CeYO2S in P3m1, no. 156; ML-DFT-r2SCAN; mean electron effective mass 2.24 electron masses
cubic Sc3InN(110)/antiperovskite Na3OCl(110); ML-r2SCAN+rVV10 with HSE06 band edges (remark: this method failed a lab check); electron barrier 0.02 eV
MgNa6S4 in Pmc2_1, no. 26; ML-DFT-HSE06; electronic permittivity 3.37
SnS2 in I-42d, no. 122, (100) surface plane; ML-DFT-r2SCAN; surface energy 0.39 J/m²